Right, the ML-estimated Debye temperature θ_D of Zr2B0.22Fe0.78 is 289 K.
Sample: As3 Ba5 Nb1 O15. Known ML-estimated relative permittivity: 13.6.
At room temperature the ML-estimated E_g of P2_1/c As2Se0.6S2.4 is approximately 2.3 eV.
Sample: K3 Mn1 O8 W1. Known ML-estimated transverse velocity: 2.19 km/s.
Specification: ML-estimated Debye temperature of Sb2 Sr1 V2, 140 K
As discussed, the ML-estimated formation enthalpy of Lu3 O7 Sb1 is -3.15 eV/atom.
The ML-estimated static dielectric constant exhibited by Ba2 S15 Sb4 Zn3 is 10.5.
At room temperature the ML-estimated Young's modulus of Hf0.6Nb0.4B2 is approximately 559 GPa.